Rough figures, taken from calculations and perturbed at random

## zinc-blende AlAs, 0 state of O in interstitial configuration
approximate r2SCAN results
remark: The program warned of excitonic_instability at the lowest form or on the highest hop, so an electronic state may not be the lowest
kinetic barrier to long-range diffusion (in all three dimensions): 1.35 eV

## alpha-quartz GeO2 (P3121), Y at a site normally held by Ge and F on the O sublattice side by side
approximate HSE06 results
remark: Y_Ge can rearrange into a lower defect
pair binding energy for a Fermi level at mid-gap: 1.85 eV

## monoclinic HfO2, substitutional C on the O site as a nearest neighbour of a single C atom replacing O
approximate HSE06 results
remark: a level of C_O–C_O may be missing
pair binding energy at total charge -2: 2.45 eV

## θ-Al2O3, N at a site normally held by O and Si substituting for Al side by side
approximate HSE06 results
complex binding energy with E_F at the conduction band's bottom: 0.6 eV

## Hf0.5Zr0.5O2 in hafnia's polar orthorhombic form, with Hf and Zr in alternate (001) planes, Al on Zr's site next to W on Hf's site
approximate HSE06 results
reaction energy gain for Al_Zr(-1) + W_Hf(+2) → Al_Zr–W_Hf(+1): 0.7 eV

## ZnSe, P interstitial in charge state -1, zinc-blende
approximate HSE06 results
activation energy for migration (in all three dimensions): 0.75 eV

## wurtzite AlN, first-neighbour pair formed by the Ca-on-Al substitution and substitutional Ca on the Al site
approximate HSE06 results
(+1/0) level measured from the valence band maximum: 0.96 eV

## zinc-blende GaAs (F-43m), one Si atom in place of a host As atom as a nearest neighbour of an empty As lattice site
approximate HSE06 results
remark: v_As can rearrange into a lower defect
binding energy (attraction positive) for Si_As(-1) + v_As(+1) → Si_As–v_As(0): 0.64 eV

## rock-salt MgO, Al on Mg's site next to B on Mg's site
approximate HSE06 results
remark: Al_Mg–B_Mg(-1) has rearranged away from the named sites; Al_Mg–B_Mg can rearrange into a lower defect; some electrons of B_Mg(-2) may be the host's own
fixed-charge binding energy for Al_Mg(+1) + B_Mg(-2) → Al_Mg–B_Mg(-1): 1.14 eV

## monoclinic ZrO2 (P21/c), extra F atom between lattice sites and Sr occupying one Zr site on neighbouring sites
approximate HSE06 results
remark: Sr_Zr–F_i(0) can rearrange into a lower defect; the host may rearrange around Sr_Zr–F_i(0); Sr_Zr–F_i can rearrange into a lower defect; the host may rearrange around Sr_Zr(0); the host may rearrange around F_i(0); F_i can rearrange into a lower defect
neutral-state association energy: 1.76 eV

## C (Fd-3m), Al on C's site next to O on C's site
approximate HSE06 results
binding energy (positive if they attract) (Al_C(0) + O_C(+1) → Al_C–O_C(+1)): 4.52 eV

## 4H-SiC, Cl at a site normally held by C paired with an extra F atom between lattice sites at nearest-neighbour distance
approximate HSE06 results
transition level for 0/-1 relative to the VBM: 3.46 eV

## Y2O3 (Ia-3), Hf_int in charge state +4, bixbyite
approximate HSE06 results
remark: r2SCAN's barrier changed by -0.49 eV from the smaller supercell to the larger, so it may not be converged in the cell's size; In r2SCAN a form with the displaced host atom further from the guest, or the host further rearranged, lies up to 0.4 eV below the lowest compact form
migration barrier (in all three dimensions): 1.53 eV

## InGaZnO4 (P2/m), Zn-on-Ga substitution in the first coordination shell of Zn at a site normally held by Ga, an ordered alloy
approximate HSE06 results
charge-conserving binding energy for Zn_Ga(0) + Zn_Ga(0) → Zn_Ga–Zn_Ga(0): 0.23 eV

## wurtzite GaN (P63mc), nearest-neighbour configuration of Ca at a site normally held by Ga and one P atom in place of a host N atom
approximate HSE06 results
remark: Ca_Ga–P_N can rearrange into a lower defect
(+1/0) level measured from the valence band maximum: 0.84 eV

## beta-Ga2O3, Mg atom occupying a Ga site paired with a Ga vacancy
approximate HSE06 results
remark: Mg_Ga–v_Ga can rearrange into a lower defect; v_Ga can rearrange into a lower defect
binding energy of the complex formed via Mg_Ga(-1) + v_Ga(-1) → Mg_Ga–v_Ga(-2): -0.45 eV

## A-La2O3, complex of germanium in place of one lanthanum atom and a Zr_La substitution
approximate HSE06 results
defect-pair binding energy for Ge_La(+1) + Zr_La(+1) → Ge_La–Zr_La(+2): -0.01 eV

## SrTiO3 (I4/mcm), interstitial S in charge state 0, tetragonal
approximate HSE06 results
migration enthalpy (in all three dimensions): 0.43 eV

## zinc-blende InP (F-43m), Cd on In's site next to a vacancy of P
approximate HSE06 results
binding energy with pair and constituents neutral: 2.48 eV

## TaN (P-6m2), He interstitial, WC-type
approximate r2SCAN results
migration barrier (along [0 0 1]): 1.46 eV

## quartz (SiO2) (P3221), nearest-neighbour pair of a single P atom replacing Si and a single H interstitial
approximate HSE06 results
pair binding energy at total charge 0: 2.08 eV

## ZrSiO4 (I41/amd), Zn migration by the interstitial mechanism, zircon-type, charge +2
approximate r2SCAN results
long-range migration barrier (along [0 0 1]): 0.17 eV

## wurtzite ZnO (P63mc), one Al atom in place of a host Zn atom in the first coordination shell of substitutional Mg on the Zn site
approximate HSE06 results
binding energy of the complex formed via Al_Zn(+1) + Mg_Zn(0) → Al_Zn–Mg_Zn(+1): 0.19 eV

## c-Si, Al occupying one Si site with Ge at a site normally held by Si as its nearest neighbour
approximate HSE06 results
binding energy (Fermi level at the conduction band's bottom): -0.05 eV

## bixbyite In2O3 (Ia-3), vacancy on the O sublattice with C on the O sublattice as its nearest neighbour
approximate HSE06 results
remark: C_O–v_O(+8) may not be converged; the host may rearrange around C_O–v_O(+8); C_O(+6) may not be converged
energy lowering upon pairing, C_O(+6) + v_O(+2) → C_O–v_O(+8): -2.33 eV

## 2H-WS2 (P63/mmc), 1NN complex of the Mo-on-W substitution with a single H interstitial
approximate HSE06 results
binding energy (positive if they attract) (between neutral defects): 0.16 eV

## hafnon, HfSiO4, substitutional Si on the Hf sublattice beside a N atom occupying an O site
approximate HSE06 results
remark: N_O–Si_Hf(+5) may not be converged; N_O–Si_Hf(+4) may not be converged
energy of the +5/+4 transition above the valence band top: 0.54 eV

## romarchite (SnO), single O vacancy next to one In atom in place of a host Sn atom
approximate HSE06 results
binding energy (positive if they attract) (between neutral defects): 0.46 eV

## β-Si3N4, complex of a Ge_Si substitution and a Ti atom occupying a Si site
approximate HSE06 results
0/-1 thermodynamic level (from VBM): 4.14 eV

## LiTaO3 (R3c), interstitial Mn atoms [+2], rhombohedral, unpaired electrons: 5
approximate r2SCAN results
energy barrier for diffusion (excluding formation) (in all three dimensions): 2.55 eV

## BN (F-43m), C_B-S_N pair
approximate HSE06 results
remark: C_B–S_N(0) can rearrange into a lower defect; C_B–S_N can rearrange into a lower defect
binding energy for all-neutral constituents: 1.44 eV

## zinc-blende BAs, +2 state of mobile interstitial Ca
approximate r2SCAN results
kinetic barrier to long-range diffusion (in all three dimensions): 2.47 eV